Estimates only: a machine-learned model predicted what each named method would give, and no value below is a calculation or measurement. Some random noise has been added.

The value we adopt for the ML-r²SCAN film-substrate work of separation (including relaxation, with the impurity remaining on the surface where it is more stable) of an overlayer of Cu(111) on NiGe(011) with an amount of phosphorus equivalent to 0.18 ML at the buried interface (remark: not checked against measurements) is 1.8 J/m^2.
Applied to a beryllium–oxygen divacancy in wurtzite BeO, ML-HSE06 gives the association energy (neutral defects, isolated defects minus complex) as 6.9 eV.
The table lists the ML-HSE06 interstitial trapping energy for the silver interstitial added to the vacancy-dopant cluster Mg2V in diamond-cubic Ge (Fd-3m) (remark: all defects neutral) as 2.5 eV.
Q: What is the ML-HSE06 binding energy (positive if they attract) (between neutral defects) for a Cu$_{\mathrm{Si}}$-Al$_{\mathrm{i}}$ pair in zinc-blende Si$_{0.5}$Ge$_{0.5}$ (atomically ordered alloy)? A: about 2.5 eV.
Using ML-r²SCAN, we find that the segregation energy (energy change on moving the dopant from inside the semiconductor to its most stable interface site) for magnesium at a site normally held by Si at the interface of Ti3Sb (relaxed from COD 1531827) on Si(001) (remark: an idealized interface) is -3.4 eV.
The ML-r²SCAN segregation energy (negative when the best interface site is more stable than a site inside the semiconductor) for the B_Si substitutional defect at the Ag3Sb/Si(111) interface (remark: an idealized interface) is -0.3 eV.
The table lists the ML-HSE06 binding energy (energy released on pairing) for neutral defects for Pd(Mg)–Zn(i) in MgO (magnesium oxide) as 4.8 eV.
The ML-HSE06 result for the total binding energy (fully separated minus clustered, neutral charge states throughout) of a monovacancy with three Sn substituted in its first shell in diamond-cubic Ge is 1.6 eV.
ML-HSE06 binding energy for neutral pair from neutral constituents (> 0 is attractive) for an interstitial Cu atom adjacent to an interstitial Mo atom in 4H-carborundum: 1.1 eV.
Method: ML-HSE06; property: binding energy (positive if they attract) (between neutral defects); structure: a Bi_Si-Wᵢ pair in zinc-blende Si₀.₅Ge₀.₅ (chemically ordered alloy); value: -0.6 eV.
For an interstitial nickel atom trapped by the dopant-decorated vacancy Si2V in Ge (germanium), we find the ML-HSE06 attachment energy (one extra neutral interstitial joining a neutral cluster, positive if bound) to be 3.6 eV.
In the ML-HSE06 description of the Na_i–Mn_i complex in zincblende zinc selenide, the binding energy (positive if they attract) (between neutral defects) is 0.9 eV.
In the case of one vanadium atom in an interstitial position added to a vacancy with four Bi on neighbouring lattice sites in diamond-cubic Ge (Fd$\bar{3}$m, No. 227) (remark: all defects neutral), the interstitial trapping energy from ML-HSE06 is 1.2 eV.
When Na(110) in contact with B-terminated TiB2(0001) across an interface containing hydrogen at a coverage of 1/3 ML (remark: this method has passed no lab check, and failed one on pairs that react) is treated with ML-r2SCAN+rVV10, the relaxed adhesion energy (work per area to split the interface, minimized over which surface keeps the impurity) is 2.1 J/m^2.
We consider Re(0001) deposited over hydrogen at 0.36 monolayer coverage on La2SiO5(-101) (remark: not checked against measurements), for which the ML-r²SCAN work of separation after relaxation is 0.70 J/m^2.
